Ga(010) on MgF2(100) (rutile structure)
functional: ML-r2SCAN+rVV10 with HSE06 band edges
n-type Schottky barrier height: 2.91 eV

Al(111) on CeO2(111) (fluorite structure)
functional: ML-r2SCAN+rVV10 with HSE06 band edges
n-type Schottky barrier height: 0.74 eV

Ti(0001)/Sr-ended SrSnO₃(010) (orthorhombic perovskite type) stack
functional: ML-r2SCAN+rVV10 with HSE06 band edges
n-type Schottky barrier height: -0.18 eV

Ir(111)/Li₃PO₄(010) (lithiophosphate type) stack
functional: ML-r2SCAN+rVV10 with HSE06 band edges
n-type Schottky barrier height: 4.75 eV

Tl(0001) on MgF2(100) (rutile structure)
functional: ML-r2SCAN+rVV10 with HSE06 band edges
n-type Schottky barrier height: 1.61 eV

Sb(0001)/LaAlO₃(101̄0) (rhombohedral perovskite type) stack
functional: ML-r2SCAN+rVV10 with HSE06 band edges
n-type Schottky barrier height: 2.23 eV

NiAl(110) on Al2O3(100) (β-gallia structure)
functional: ML-r2SCAN+rVV10 with HSE06 band edges
n-type Schottky barrier height: 2.78 eV

Pt(111)/CeO₂(110) (fluorite type) stack
functional: ML-r2SCAN+rVV10 with HSE06 band edges
n-type Schottky barrier height: 1.20 eV